Machine-learning estimates, not calculations

[ML-estimated HSE06] hafnium dioxide (HfO₂) in Pca2₁, Cu interstitial paired with Lu on the Hf site (remark: shallow levels aren't counted): ε(2+/1+) − E_v = 0.68 eV